| compound | space group | theory | wavelength of the dip in R(λ) [nm] |
|---|---|---|---|
| Ba3Cu2Zr9 | Immm | ML-r2SCAN | 505 |